Neural-network predictions (not simulated directly)

Calculations on paired Pd-on-Bi and Bi-on-Pd antisites in padmaite (PdBiSe) (charge: 0) with ML-r2SCAN yield an energy cost of swapping two nearby atoms of 2.57 eV. Calculations on paired N-on-Mo and Mo-on-N antisites in dioxomolybdenum(VI) nitrate (P2_1/c) (charge: 0) with ML-r2SCAN yield an energy cost of swapping two nearby atoms of 4.00 eV. With ML-r2SCAN, we obtain for paired P-on-Be and Be-on-P antisites in NaBeP (P6_3/mmc) (charge: 0) an energy cost of swapping two nearby atoms of 3.97 eV. With ML-r2SCAN, we obtain for paired Y-on-Pt and Pt-on-Y antisites in Y6Pt2Al (Immm) (charge: 0) an energy cost of swapping two nearby atoms of 2.66 eV. Calculations on Fe and Mo on each other's sites in MoFe2Si4 (Immm) (charge: 0) with ML-r2SCAN yield an energy cost of swapping two nearby atoms of 1.50 eV. Calculations on paired Y-on-Ni and Ni-on-Y antisites in YNiPO (R-3m) (charge: 0) with ML-r2SCAN yield an energy cost of swapping two nearby atoms of 5.35 eV. Calculations on paired Al-on-Bi and Bi-on-Al antisites in Li2BiAlTe4 (I-4) (charge: 0) with ML-r2SCAN+rVV10 yield an energy cost of swapping two nearby atoms of 0.28 eV. With ML-r2SCAN, we obtain for paired Cu-on-Te and Te-on-Cu antisites in SrCuTe2 (P4/nmm) (charge: 0) an energy cost of swapping two nearby atoms of 2.49 eV.